# Neural-network predictions for materials that may not exist

Formula; Space group; Functional; Result
CeCoGa5; P4/mmm; ML-DFT-r2SCAN; lowest plasmon energy ħω_pl 14.5 eV
Pu6MoSb2; P-62m; ML-DFT-r2SCAN; crystal density 12.6 g/cm^3